Machine-learning estimates, not calculations

At the ML-HSE06 level, an interstitial F atom immediately neighbouring Zn substituting for Al in α-Al2O3 shows a binding energy (positive if they attract) (Zn_Al(+1) + F_i(+1) → Zn_Al–F_i(+2)) of 0.09 eV. At the ML-HSE06 level, Ti at a site normally held by Zr directly beside an extra C atom between lattice sites in m-ZrO2 shows a binding energy (positive if they attract) (between neutral defects) of 0.88 eV. At the ML-estimated HSE06 level, a complex of Ca substituting for Sc and Sn on the Sc site in bixbyite Sc2O3 shows a binding energy, neutral complex from neutral partners of 4.58 eV. According to ML-HSE06, the La_Hf-Mg_Zr complex in Hf0.5Zr0.5O2 in hafnia's polar orthorhombic form, with Hf and Zr in alternate (001) planes has a binding energy of the neutral pair of 1.25 eV. At the surrogate HSE06 level, a single S atom replacing Si paired with a single N atom replacing C at nearest-neighbour distance in 4H-SiC shows a pair binding energy at total charge +3 of -1.65 eV. At the ML-estimated HSE06 level, the first-neighbour pair formed by a single La atom replacing Ga and a vacancy left by a missing O atom in β-Ga2O3 shows an energy released by the reaction La_Ga(0) + v_O(0) → La_Ga–v_O(0) of 0.28 eV. According to surrogate HSE06, Ag on Hf's site next to F on O's site in o-HfO2 (Pca21) has a binding energy (positive if they attract) (Ag_Hf(-1) + F_O(+1) → Ag_Hf–F_O(0)) of 0.82 eV. According to ML-estimated HSE06, hafnium replacing a molybdenum atom paired with a P_S substitution in bulk 2H-MoS2 has an association energy for Hf_Mo(-1) + P_S(-1) → Hf_Mo–P_S(-2) of -0.43 eV. At the estimated HSE06 level, Ga on In's site next to interstitial Cl in bixbyite In2O3 (Ia-3) shows a E_B (neutral) of 0.38 eV. According to surrogate HSE06, Te on Ge's site next to interstitial Co in alpha-Ge has a reaction energy gain for Te_Ge(+2) + Co_i(+1) + 2 e⁻ → Te_Ge–Co_i(+1) of -0.12 eV. According to surrogate HSE06, the C interstitial and C on the P sublattice side by side in zinc-blende GaP (F-43m) has a binding energy for C_P(-1) + C_i(+2) → C_P–C_i(+1) of 2.54 eV. At the ML-estimated HSE06 level, Mn at a site normally held by Al directly beside a vacancy left by a missing Al atom in wurtzite AlN shows a binding energy (positive if they attract) (Mn_Al(+1) + v_Al(0) → Mn_Al–v_Al(+1)) of 0.84 eV.